Compound & Functional & Remark & Hole barrier from the first layer into the second [eV] \\
\hline
Hg$_{0.375}$Cd$_{0.625}$Se$_{0.5625}$Te$_{0.4375}$/HgTe, (001) orientation, at the in-plane lattice constant of CdTe & ML-HSE06+SOC & this method failed a lab check & -0.37 \\
AlAsP (50% P)/GaPSb (31.25% Sb), (001) orientation, at the in-plane lattice constant of Si & ML-HSE06+SOC & this method failed a lab check & -1.10 \\
InGaAs (25% In)/Hg$_{0.3125}$Mg$_{0.6875}$S$_{0.625}$Te$_{0.375}$, (001) orientation, at the in-plane lattice constant of InP & ML-HSE06+SOC & this method failed a lab check & 0.64 \\
GaAs/AlGaSb (43.75% Al), (001) orientation, at the in-plane lattice constant of GaSb & ML-HSE06+SOC & this method failed a lab check & -0.06 \\
GaAsP (6.25% P)/In$_{0.5}$Al$_{0.5}$As$_{0.25}$P$_{0.75}$, (001) orientation, at the in-plane lattice constant of GaAs & ML-HSE06+SOC & this method failed a lab check & 0.54 \\
AlAs$_{0.625}$P$_{0.1875}$Sb$_{0.1875}$/ZnSe, (110) orientation, at the in-plane lattice constant of GaAs & ML-HSE06+SOC & this method failed a lab check & 0.87 \\
GaSb/AlGaAs (93.75% Al), (001) orientation, at the in-plane lattice constant of GaSb & ML-HSE06+SOC & this method failed a lab check & 0.79 \\
In0.4375Ga0.5625As0.4375Sb0.5625/In0.3125Al0.6875As on InAs(001) & ML-HSE06+SOC & this method failed a lab check & 0.53 \\
In$_{0.4375}$Ga$_{0.5625}$As$_{0.6875}$Sb$_{0.3125}$/In$_{0.0625}$Al$_{0.5625}$Ga$_{0.375}$As$_{0.4375}$Sb$_{0.5625}$, (001) orientation, at the in-plane lattice constant of In$_{0.25}$Al$_{0.75}$As$_{0.25}$Sb$_{0.75}$ & ML-HSE06+SOC & this method failed a lab check & 0.12 \\
InP/In0.0625Al0.5625Ga0.375As0.375Sb0.625 on InP(110) & ML-HSE06+SOC & this method failed a lab check & -0.79 \\
In0.5625Ga0.4375As0.8125Sb0.1875/In0.6875Al0.3125As0.75Sb0.25 on GaAs(001) & ML-HSE06+SOC & this method failed a lab check & 0.02 \\
SiGe (96.875% Ge)/SiSn (9.375% Sn), (110) orientation, at the in-plane lattice constant of Si$_{0.25}$Ge$_{0.75}$ & ML-HSE06+SOC & this method failed a lab check & 0.52 \\
Al$_{0.875}$Ga$_{0.125}$As$_{0.875}$Sb$_{0.125}$/AlAs, (001) orientation, at the in-plane lattice constant of GaAs$_{0.9375}$P$_{0.0625}$ & ML-HSE06+SOC & this method failed a lab check & 0.37 \\
In0.5625Al0.4375As0.5625P0.4375/In0.1875Al0.0625Ga0.75Sb on GaP(001) & ML-HSE06+SOC & this method failed a lab check & -1.50 \\
InGaAs (12.5% In)/In$_{0.3125}$Al$_{0.375}$Ga$_{0.3125}$As$_{0.8125}$P$_{0.1875}$, (001) orientation, at the in-plane lattice constant of GaAs & ML-HSE06+SOC & this method failed a lab check & 0.24 \\
Ge/GaAsSb (75% Sb), (001) orientation, at the in-plane lattice constant of In$_{0.625}$Al$_{0.375}$P & ML-HSE06+SOC & this method failed a lab check & -0.19 \\